Surrogate-model predictions

Hf₂Te(001)/Zr₅Te₄(110) interface
functional: estimated r2SCAN+rVV10
W_sep: 1.43 J/m²

P4/mbm Nb3Si2(110) on I-42d CuPN2(110)
functional: estimated r2SCAN+rVV10
remark: this method failed a lab check: work of separation
W_sep: 3.73 J/m²

Fe₂B(001)/Ca₂Ta₂O₇(100) interface
functional: estimated r2SCAN+rVV10
remark: this method failed a lab check: work of separation
W_sep: 1.12 J/m²

TaC(100)/FeNi₃(100) interface
functional: estimated r2SCAN+rVV10
W_sep: 3.3 J/m²

P42/nmc ZrO2(100) on Cmc21 Gd3GaO6(110)
functional: estimated r2SCAN+rVV10
W_sep: 1.82 J/m²

LaPb₃(100)/RhSi(110) interface
functional: estimated r2SCAN+rVV10
W_sep: 2.07 J/m²

TiB(001)/AgGaSe₂(101) interface
functional: estimated r2SCAN+rVV10
remark: this method failed a lab check: work of separation
W_sep: 2.68 J/m²

HoHg(100)/Y₂C₃(100) interface
functional: estimated r2SCAN+rVV10
W_sep: 2.77 J/m²

Pm-3m Ti3AlC(110) on I4/mmm TiAl3(001)
functional: estimated r2SCAN+rVV10
W_sep: 3.64 J/m²

A15 W(100)/ZrGeO₄(001) interface
functional: estimated r2SCAN+rVV10
remark: this method failed a lab check: work of separation
W_sep: 2.42 J/m²

P63/mmc Ru(0001) on P63/mmc Hf3Al3C5(0001)
functional: estimated r2SCAN+rVV10
W_sep: 4.02 J/m²

Mg(0001) on OsO₂(101)
functional: estimated r2SCAN+rVV10
remark: this method has passed no lab check, and failed one on pairs that react
W_sep: 2.83 J/m²

HfGe₂(010)/V₆C₅(0001) interface
functional: estimated r2SCAN+rVV10
W_sep: 3.97 J/m²

SnSe(100) (Pnma)/MgF₂(101) interface
functional: estimated r2SCAN+rVV10
W_sep: 0.29 J/m²

Cu₂SnTe₃(101)/RbSmSe₂(0001) interface
functional: estimated r2SCAN+rVV10
remark: this method failed a lab check: work of separation
W_sep: 0.27 J/m²

Ag(111) on MoO3(100) (molybdite structure)
functional: estimated r2SCAN+rVV10
remark: this method failed a lab check: a work of adhesion's change between two substrates
W_sep: 0.78 J/m²

NdHg(111)/SrSb₂O₆(112̄0) interface
functional: estimated r2SCAN+rVV10
remark: this method failed a lab check: work of separation
W_sep: 3.39 J/m²

YIr₂(111)/MgAg(100) interface
functional: estimated r2SCAN+rVV10
W_sep: 2.77 J/m²

Ti(0001) on TaB(111) (CrB structure)
functional: estimated r2SCAN+rVV10
remark: this method has passed no lab check, and failed one on pairs that react
W_sep: 5.2 J/m²

YPt₂(111)/LaRh₂(111) interface
functional: estimated r2SCAN+rVV10
W_sep: 3.9 J/m²

Pd(111) on corundum-type Ga₂O₃(0001)
functional: estimated r2SCAN+rVV10
remark: this method failed a lab check: a work of adhesion's change between two substrates
W_sep: 1.45 J/m²

FePt(100)/WC(112̄0) interface
functional: estimated r2SCAN+rVV10
W_sep: 4.58 J/m²

Ta₂B(001)/Sn(110) interface
functional: estimated r2SCAN+rVV10
W_sep: 2.75 J/m²

WB(112)/BiOI(001) interface
functional: estimated r2SCAN+rVV10
remark: this method failed a lab check: work of separation
W_sep: 0.54 J/m²

Nb₃B₂(100)/CsCl(110) interface
functional: estimated r2SCAN+rVV10
remark: this method failed a lab check: work of separation
W_sep: 0.67 J/m²

Pb(001) on HfSiO₄(100)
functional: estimated r2SCAN+rVV10
remark: this method failed a lab check: a work of adhesion's change between two substrates
W_sep: 0.42 J/m²

MgCl₂(0001)/YOF(0001) interface
functional: estimated r2SCAN+rVV10
W_sep: 0.32 J/m²

Ni₂Ge(101)/Ta₂N(112̄1̄) interface
functional: estimated r2SCAN+rVV10
W_sep: 3.97 J/m²

RbO(011)/CdCl₂(0001) interface
functional: estimated r2SCAN+rVV10
W_sep: 0.24 J/m²

CrO₂(100)/Co₂Al₉(001) interface
functional: estimated r2SCAN+rVV10
W_sep: 2.86 J/m²

Fm-3m RbBr(110) on Fm-3m K2SnCl6(110)
functional: estimated r2SCAN+rVV10
W_sep: 0.3 J/m²

Sm₂O₂S(0001)/Sr₂PdO₃(001) interface
functional: estimated r2SCAN+rVV10
W_sep: 1.1 J/m²